Estimated by a model fitted to DFT

compound; theory; remark; result
Ca(001) on HfSi(210) (FeB structure); ML-estimated r2SCAN+rVV10; this method has passed no lab check, and failed one on pairs that react; interface separation energy 1.74 J m⁻²
Sc₃InN(110) [Pm3̄m] covered by Mo₃B₂(100) [P4/mbm]; ML-estimated r2SCAN+rVV10; -; work of separation per unit area 3.02 J m⁻²
CuInTe₂(001) [I4̄2d] covered by Te₂SO₇(010) [Pmn2₁]; ML-estimated r2SCAN+rVV10; -; work of separation per unit area 0.36 J m⁻²
RuS₂(100) [Pa3̄] covered by ScPt(111) [Pm3̄m]; ML-estimated r2SCAN+rVV10; this method failed a lab check: work of separation; work of separation per unit area 2.51 J m⁻²
Fm-3m Co2FeAl(110) on Pnma SrZnO2(100); ML-estimated r2SCAN+rVV10; this method failed a lab check: work of separation; work of separation per unit area 1.58 J m⁻²
TaMoN(001) [P4/nmm] covered by TiO(201̄) [C2/m]; ML-estimated r2SCAN+rVV10; -; work of separation per unit area 1.64 J m⁻²
CsAu(110) [Pm3̄m] covered by TiO₂(110) [P4₂/mnm]; ML-estimated r2SCAN+rVV10; -; work of separation per unit area 0.46 J m⁻²
Ni₃C(011̄2) [R3̄c] covered by Ti₂O(101̄0) [P3̄m1]; ML-estimated r2SCAN+rVV10; -; work of separation per unit area 5.05 J m⁻²
Yb(100) [Fm3̄m] covered by Sn(100) [I4₁/amd]; ML-estimated r2SCAN+rVV10; -; work of separation per unit area 1.91 J m⁻²
LaCd(110) [Pm3̄m] covered by TaMoN(001) [P4/nmm]; ML-estimated r2SCAN+rVV10; -; work of separation per unit area 1.75 J m⁻²
F-43m YPtSb(100) on P4/nmm BaHBr(001); ML-estimated r2SCAN+rVV10; -; work of separation per unit area 0.8 J m⁻²
Ba₃SiO₅(001) [I4/mcm] covered by Ag(100) [Fm3̄m]; ML-estimated r2SCAN+rVV10; this method failed a lab check: work of separation; work of separation per unit area 0.67 J m⁻²
Ir(111) [Fm3̄m] covered by Ir₃Si(101) [I4/mcm]; ML-estimated r2SCAN+rVV10; -; work of separation per unit area 5.21 J m⁻²
Ir(111)/B-terminated ScB₂(112̄1) (aluminium diboride structure); ML-estimated r2SCAN+rVV10; this method has passed no lab check, and failed one on pairs that react; interface separation energy 5.27 J m⁻²
Cd₂GeAs₄(100) [Pnma] covered by Cu(111) [Fm3̄m]; ML-estimated r2SCAN+rVV10; this method failed a lab check: work of separation; work of separation per unit area 1.67 J m⁻²
Sr(101̄0) [P6₃/mmc] covered by Cu₃Au(100) [Pm3̄m]; ML-estimated r2SCAN+rVV10; -; work of separation per unit area 2.13 J m⁻²